1. Ni$_{3}$Li in No. 63: ML-DFT-r2SCAN reflectance (450 nm) 61.1 %
2. LaGa4In3 in R-3m: ML-DFT-r2SCAN reflectance (450 nm) 74.3 %
3. Pt$_{6}$Ga$_{4}$Zn$_{11}$Mg$_{3}$CaBa$_{3}$ in No. 186: ML-DFT-r2SCAN reflectance (450 nm) 52.8 %
4. InSnAg$_{2}$ in No. 123: ML-DFT-r2SCAN reflectance (450 nm) 78.6 %